Values estimated by a neural network (not simulated directly):

CdTe/Hg0.375Cd0.625S0.3125Te0.6875 on CdTe(110) by ML-HSE06+SOC (remark: this method failed a lab check) → conduction band discontinuity ΔEc (positive if higher in Hg0.375Cd0.625S0.3125Te0.6875) -0.8 eV
amorphous Al0.68Si0.19Y0.13O1.595 by an ML model of a learned potential → volumetric mass density 3.1 g/cm3
monoclinic NaCu15Mo8O32 (C2, No. 5) by ML-r2SCANh → static dielectric constant κ 9
NiAlMn4 (C2/m) by ML-DFT (r2SCAN) → estimated energy gap 0.0 eV
amorphous Te63Al31N6 oxide by ML-r2SCAN+rVV10 (remark: a learned potential made the glass) → Young's modulus 54 GPa
Ge2SbAsSe2 (P3m1) by ML-DFT (r2SCAN) → intraband plasma frequency 1.2 eV
trigonal YRhPdIn (P-3m1, No. 164) by ML-DFT (r2SCAN) → intraband plasma frequency 4.4 eV
monoclinic VFe3B4 (P21/m, No. 11) by ML-DFT (r2SCAN) → rigidity modulus 188 GPa